Estimates for ideal, clean interfaces

ML-predicted r2SCAN+rVV10 run on Pm-3m MgAg(110) on Pm-3m NbO(100) finished: work of separation = 2.21 J/m²
ML-predicted r2SCAN+rVV10 run on I-42d MgSiAs2(100)/Cmcm KCuO2(110) finished: work of separation = 1.75 J/m²
ML-predicted r2SCAN+rVV10 run on I-43m Pd16S7(110)/Im-3m Cs(110) finished: work of separation = 1.32 J/m²
ML-predicted r2SCAN+rVV10 run on C2/m Ga4GeO8(20-1)/P6_3mc MgTe(10-10) finished: work of separation = 0.86 J/m²